ML-r²SCAN predicts that BaMgGe (P63/mmc) has an electron-phonon resistivity at 300 K of 101 micro-ohm cm. ML-PBEsol gives AgBr2 (C2/m) an electron-phonon resistivity at 300 K of 73 micro-ohm cm. ML-r²SCAN predicts that Sn₂Hf₆C₅ (R3̄m) has an electron-phonon resistivity at 300 K of 20 micro-ohm cm. ML-PBEsol gives MoN (Fm-3m) an electron-phonon resistivity at 300 K of 17 micro-ohm cm. ML-r²SCAN predicts that CuMgSi₂P₄ (I4̄) has an electron-phonon resistivity at 300 K of 52 micro-ohm cm. ML-PBEsol gives low-temperature Sn₂Co₃ an electron-phonon resistivity at 300 K of 54 micro-ohm cm. ML-PBEsol gives Cr₂Zn₅O₉ (I4/mmm) an electron-phonon resistivity at 300 K of 97 micro-ohm cm. ML-PBEsol gives Cs (I4₁/amd) an electron-phonon resistivity at 300 K of 11 micro-ohm cm. ML-r²SCAN gives InAgSr₂ (P2₁/m) an electron-phonon resistivity at 300 K of 61 micro-ohm cm. ML-PBEsol + spin-orbit coupling predicts that Mg₅K (P6/mmm) has an electron-phonon resistivity at 300 K of 15 micro-ohm cm. ML-PBEsol + spin-orbit coupling predicts that Fe₄LaSi₂ (Cmmm) has an electron-phonon resistivity at 300 K of 32 micro-ohm cm. ML-r²SCAN gives ScAlCu₃Ni₃B₂Pd₄ (Fm3̄m) an electron-phonon resistivity at 300 K of 23 micro-ohm cm. ML-r²SCAN gives Al₂Mg₂Hf₇N₄ (Pna2₁) an electron-phonon resistivity at 300 K of 37 micro-ohm cm. ML-r²SCAN predicts that Ni₁₅Co₃Fe₅AlH₁₆ (Amm2) has an electron-phonon resistivity at 300 K of 19 micro-ohm cm. ML-PBEsol predicts that Co₆Si₂C (P6̄2m) has an electron-phonon resistivity at 300 K of 55 micro-ohm cm. ML-r²SCAN gives Mn₂ZrN₃ (Immm) an electron-phonon resistivity at 300 K of 67 micro-ohm cm. ML-r²SCAN gives Mo₃Al (P2/m) an electron-phonon resistivity at 300 K of 23 micro-ohm cm. ML-r²SCAN predicts that Ta₂GeB (P6₃/mmc) has an electron-phonon resistivity at 300 K of 24 micro-ohm cm. ML-r²SCAN gives Nb₂Hf₂CN₂ (P4̄m2) an electron-phonon resistivity at 300 K of 26 micro-ohm cm. ML-r²SCAN gives Sr2Ni2Ir (Immm) an electron-phonon resistivity at 300 K of 19 micro-ohm cm. ML-PBEsol + spin-orbit coupling gives In₅RhCa (P4/mmm) an electron-phonon resistivity at 300 K of 15 micro-ohm cm. ML-PBEsol + spin-orbit coupling predicts that Zr9Sc6W5 (Cmme) has an electron-phonon resistivity at 300 K of 155 micro-ohm cm. ML-r²SCAN gives MoRu3Pt6C4 (Cm) an electron-phonon resistivity at 300 K of 31 micro-ohm cm. ML-r²SCAN predicts that SrAg2Ta2 (I4/mmm) has an electron-phonon resistivity at 300 K of 31 micro-ohm cm. ML-r²SCAN gives Ta2TiNb2Si3 (Pmmm) an electron-phonon resistivity at 300 K of 42 micro-ohm cm. ML-PBEsol predicts that GaNi₃La₃ (Cmcm) has an electron-phonon resistivity at 300 K of 145 micro-ohm cm. ML-r²SCAN predicts that HfTi₄Si₂Tc (Fmmm) has an electron-phonon resistivity at 300 K of 90 micro-ohm cm. ML-r²SCAN predicts that HfAs2 (P6222) has an electron-phonon resistivity at 300 K of 49 micro-ohm cm. ML-PBEsol gives ScYB₁₂ (Pn3̄) an electron-phonon resistivity at 300 K of 21 micro-ohm cm. ML-r²SCAN gives Sc₅CaSe₆ (C2/m) an electron-phonon resistivity at 300 K of 61 micro-ohm cm. ML-r²SCAN predicts that CaAgSi3 (I4mm) has an electron-phonon resistivity at 300 K of 19 micro-ohm cm. ML-r²SCAN gives Zn₅Y₂Sr₂Ge₆ (I4̄3m) an electron-phonon resistivity at 300 K of 67 micro-ohm cm.